Predictions of a model fitted to DFT for known or invented materials (not first-principles results).

AlAs0.6875P0.3125/In0.375Al0.625As0.75P0.25 on InAs(110) by ML-HSE06+SOC -> predicted energy gap of In0.375Al0.625As0.75P0.25 1.01 eV
Al0.75Ga0.25As0.25Sb0.75–AlSb heterointerface (substrate: Ge(110)) by ML-HSE06+SOC -> predicted energy gap of AlSb 0.618 eV
In0.5625Ga0.4375As/GaSb on InP(001) by ML-HSE06+SOC -> predicted energy gap of GaSb 0.67 eV
CdSe–Cd0.4375Hg0.5625Te heterointerface (substrate: CdTe(001)) by ML-HSE06+SOC -> predicted energy gap of Hg0.5625Cd0.4375Te 0.282 eV
In0.1875Ga0.8125As/In0.3125Al0.6875As on InP(001) by ML-HSE06+SOC -> predicted energy gap of In0.3125Al0.6875As 1.71 eV
Cd0.1875Mg0.8125S0.5Te0.5/Al0.1875Ga0.8125Sb on GaSb(001) by ML-HSE06+SOC -> predicted energy gap of Al0.1875Ga0.8125Sb 0.83 eV
Zn0.4375Cd0.5625Se/Cd0.1875Mg0.8125Se0.8125Te0.1875 on GaSb(110) by ML-HSE06+SOC -> predicted energy gap of Cd0.1875Mg0.8125Se0.8125Te0.1875 2.60 eV
InAs/In0.875Al0.125P on InP(001) by ML-HSE06+SOC -> predicted energy gap of In0.875Al0.125P 1.57 eV
Ga0.875In0.125N–AlN heterointerface (substrate: GaN(0001)) by ML-HSE06+SOC -> predicted energy gap of AlN 5.11 eV
Al0.875In0.125N–AlP heterointerface (substrate: Al0.25Ga0.75N(0001)) by ML-HSE06+SOC -> predicted energy gap of AlP 2.46 eV
Ge0.84375Si0.15625–Ge0.59375Si0.40625 heterointerface (substrate: GaAs(001)) by ML-HSE06+SOC -> predicted energy gap of Si0.40625Ge0.59375 0.88 eV
HgS–Ge heterointerface (substrate: Ge(001)) by ML-HSE06+SOC -> predicted energy gap of Ge 0.70 eV
GaAs–In0.25Al0.75As0.5Sb0.5 heterointerface (substrate: InP(001)) by ML-HSE06+SOC -> predicted energy gap of In0.25Al0.75As0.5Sb0.5 1.44 eV
GaAs0.875Sb0.125/In0.25Al0.625Ga0.125As on AlAs(001) by ML-HSE06+SOC -> predicted energy gap of In0.25Al0.625Ga0.125As 1.83 eV
AlSb0.125As0.875–Zn0.9375Mg0.0625S0.3125Se0.6875 heterointerface (substrate: GaAs(001)) by ML-HSE06+SOC -> predicted energy gap of Zn0.9375Mg0.0625S0.3125Se0.6875 2.53 eV
In0.4375Ga0.5625As0.625P0.375–In0.5Al0.125Ga0.375P heterointerface (substrate: GaAs(001)) by ML-HSE06+SOC -> predicted energy gap of In0.5Al0.125Ga0.375P 2.09 eV
Sn0.125Ge0.875–Ga0.4375In0.5625P heterointerface (substrate: GaAs(110)) by ML-HSE06+SOC -> predicted energy gap of In0.5625Ga0.4375P 1.85 eV
Cd0.5625Hg0.4375Te–MgTe heterointerface (substrate: CdTe(001)) by ML-HSE06+SOC -> predicted energy gap of MgTe 2.96 eV
Al0.625In0.375N–Al0.75In0.25N heterointerface (substrate: Al0.1875Ga0.8125N(0001)) by ML-HSE06+SOC -> predicted energy gap of In0.25Al0.75N 3.47 eV
Ge0.65625Si0.34375–Sn0.0625Si0.9375 heterointerface (substrate: GaAs(110)) by ML-HSE06+SOC -> predicted energy gap of Si0.9375Sn0.0625 0.84 eV
Al0.125Ga0.875N/In0.0625Al0.1875Ga0.75N on GaN(0001) by ML-HSE06+SOC -> predicted energy gap of In0.0625Al0.1875Ga0.75N 3.33 eV
Mg0.4375Hg0.5625Te–Mg0.0625Cd0.9375Te heterointerface (substrate: CdTe(001)) by ML-HSE06+SOC -> predicted energy gap of Cd0.9375Mg0.0625Te 1.37 eV
In0.3125Ga0.6875As0.375Sb0.625/Zn0.0625Cd0.25Mg0.6875Se on InAs(001) by ML-HSE06+SOC -> predicted energy gap of Zn0.0625Cd0.25Mg0.6875Se 2.59 eV
Ga0.8125Al0.1875As–Al0.125Ga0.875As0.9375P0.0625 heterointerface (substrate: GaAs(001)) by ML-HSE06+SOC -> predicted energy gap of Al0.125Ga0.875As0.9375P0.0625 1.49 eV
Ge–Ga0.4375Al0.5625As heterointerface (substrate: GaAs(001)) by ML-HSE06+SOC -> predicted energy gap of Al0.5625Ga0.4375As 1.93 eV
In0.1875Al0.8125As0.5625P0.4375–Cd0.3125Zn0.6875S heterointerface (substrate: GaAs(001)) by ML-HSE06+SOC -> predicted energy gap of Zn0.6875Cd0.3125S 2.64 eV
GaAs0.625P0.375/In0.5625Al0.125Ga0.3125As0.5P0.5 on GaAs(001) by ML-HSE06+SOC -> predicted energy gap of In0.5625Al0.125Ga0.3125As0.5P0.5 1.40 eV
Ga0.75In0.25Sb–AlSb heterointerface (substrate: InAs(001)) by ML-HSE06+SOC -> predicted energy gap of AlSb 1.42 eV
GaAs0.4375P0.375Sb0.1875–Al0.75Ga0.25As0.8125P0.1875 heterointerface (substrate: GaAs(110)) by ML-HSE06+SOC -> predicted energy gap of Al0.75Ga0.25As0.8125P0.1875 1.98 eV
Ge–Ge0.6875Si0.3125 heterointerface (substrate: Sn(001)) by ML-HSE06+SOC -> predicted energy gap of Si0.3125Ge0.6875 0.132 eV
ZnSe–Ga0.0625Al0.9375P heterointerface (substrate: GaAs(110)) by ML-HSE06+SOC -> predicted energy gap of Al0.9375Ga0.0625P 2.02 eV
In0.4375Al0.5625As0.5Sb0.5–Ga0.75Al0.25Sb heterointerface (substrate: Al0.3125Ga0.6875Sb(001)) by ML-HSE06+SOC -> predicted energy gap of Al0.25Ga0.75Sb 0.87 eV